Approximate values from a learned model for known or invented materials (not calculations):

According to ML-r2SCAN+rVV10, Fm-3m LiCl(100) on P-4m2 AlGaAs2(001) [zincblende (100)] (remark: this method failed a lab check) has a work of separation (WoS) of 0.35 J/m². According to ML-HSE06, the (001) surface plane of monoclinic SrMgPF in Cm (from the bulk band edges) has an E_vac − E_VBM of 3.85 eV.